# Properties predicted by machine learning for possibly hypothetical materials (not simulated directly)

ML-optB86b-vdW run on InZrS2 [R3m] finished: formation energy = -1.2 eV/atom